Task: estimate the ML-DFT-r2SCAN result for hexagonal Y3Sc3IrIn2 intermetallic (P-62m, #189) (remark: probably metallic, and in good metals electrons carry most of the heat).
Answer: lower limit of lattice thermal conductivity 0.57 W/m-K

Task: estimate the ML-DFT-r2SCAN result for tetragonal ScMgCu4Sn2 intermetallic (P4/mmm, #123).
Answer: E_coh 3.6 eV/atom